# Estimates from a network trained on simulations for real and hypothetical materials (not calculations)

Formula & Space group & Method & Remark & Result \\
\hline
VSi/amorphous ZrO$_2$ gate stack & - & ML-r2SCAN & a learned potential made the glass; this method failed a lab check & WF_eff 4.09 eV \\
non-crystalline Si-Nb-O (cation ratio Si:Nb = 89:11) & - & ML-r2SCAN with HSE06's shift & a learned potential made the glass; this method failed a lab check & estimated E$_{Tauc}$ 5.26 eV \\
Al$_x$Ga$_{1-x}$P (x = 0.25)/AlAs heterostructure (substrate: GaAs(110)) & - & ML-HSE06 with spin–orbit coupling & this method failed a lab check & band offset VBM(first layer) − VBM(second layer) 0.09 eV \\
BP(001)–CuAl$_2$ interface & - & ML-r2SCAN with HSE06 band edges & this method failed a lab check & n-SBH 1.08 eV \\
orthorhombic Ra$_3$SiS(100) surface & Pnma & ML-r2SCAN & - & ionization potential 1.80 eV \\
SrSnO$_3$/Ba$_x$Sr$_{1-x}$ZrO$_3$ (x = 0.5) heterostructure (substrate: YLuO$_3$(001)) & - & an ML model of a dielectric-dependent hybrid with spin–orbit coupling & this method failed a lab check & band offset VBM(first layer) − VBM(second layer) -0.21 eV \\
SiS$_2$(010) (Ibam)/WC(11$\bar{2}$0) (P$\bar{6}$m2) & - & ML-r2SCAN+rVV10 & this method failed a lab check & ideal work of separation 1.30 J/m2 \\
orthorhombic CsInSiO$_4$ & Pnma & ML-r2SCAN & - & total (electronic + ionic) dielectric constant 8.6 \\